Machine-learning estimates for possibly hypothetical materials (not simulated directly).

ML-r2SCAN+rVV10 gives NpZn (Fm-3m, no. 225) a bare plasma frequency ω_pl of 3.74 eV. ML-DFT-r2SCAN gives Sc2CrGa3 (P63/mmc) a bare plasma frequency ω_pl of 2.25 eV. ML-DFT-r2SCAN predicts that Hf8GeSi7 (Ima2) has a bare plasma frequency ω_pl of 2.85 eV. ML-DFT-r2SCAN predicts that CeCoSb2 (P4/nmm, no. 129) has a bare plasma frequency ω_pl of 3.17 eV. ML-DFT-r2SCAN predicts that WMnRu2 (Fm-3m) has a bare plasma frequency ω_pl of 3.31 eV. ML-DFT-r2SCAN gives PdPt4Fe (Cmmm, no. 65) a bare plasma frequency ω_pl of 5.79 eV. ML-r2SCAN+rVV10 predicts that CoPtSb6 (C2/m, no. 12) has a bare plasma frequency ω_pl of 2.44 eV. ML-DFT-r2SCAN gives Ba4Mg6Fe2Cu7Ir4Au3 (R3m, no. 160) a bare plasma frequency ω_pl of 2.41 eV. ML-DFT-r2SCAN gives TaRh4Zn3 (P4/mmm, no. 123) a bare plasma frequency ω_pl of 3.63 eV. ML-DFT-r2SCAN gives SrZnPt2 (P4/mmm, no. 123) a bare plasma frequency ω_pl of 5.15 eV. ML-r2SCAN+rVV10 predicts that Ta25Bi6Sb4Te6Se4 (P4/mmm, no. 123) has a bare plasma frequency ω_pl of 2.57 eV. ML-DFT-r2SCAN predicts that V3Mo20RuRh24 (R3m, no. 160) has a bare plasma frequency ω_pl of 4.67 eV.